Machine-learning estimates.

We ran ML-r2SCAN+U on the (110) surface of Li2MnSiO4 in Pmn21 (from the bulk band edges) and found that its VBM depth below vacuum is 4.77 eV.

When the (100) surface of MnGeO4 in Cmmm (from the bulk band edges) is calculated with ML-r2SCAN+U, the VBM depth below vacuum is 8.05 eV.

We ran ML-HSE06 on the (001) surface of Pd2P2O7 in C2/c (from the bulk band edges) and found that its VBM depth below vacuum is 8.19 eV.

When a Ca2NiWSe3S3(110) slab in Pmn2_1 (from the bulk band edges) is calculated with ML-HSE06, the VBM depth below vacuum is 6.25 eV.

When the (100) surface of Ag2NiBi2O6 in P21 (from the bulk band edges) is calculated with ML-r2SCAN, the VBM depth below vacuum is 4.93 eV.

We ran ML-HSE06 on a TlCu7In8S16(110) slab in I-4 (from the bulk band edges) and found that its VBM depth below vacuum is 5.73 eV.

When a Zn2PtTa2O8(010) slab in C2/c (from the bulk band edges) is calculated with ML-HSE06, the VBM depth below vacuum is 6.20 eV.

When a Rb3InP2(100) slab in C2/c (from the bulk band edges) is calculated with ML-HSE06, the VBM depth below vacuum is 2.29 eV.